La₂SeY₃ [P6₃/mcm, #193] | ML-DFT-r2SCAN | reflectivity for light of wavelength 650 nm: 56.1 %
Ba2SiSb6 [C2/m] | ML-DFT-r2SCAN | electronic density of states at the Fermi level N(EF): 0.243 per eV per atom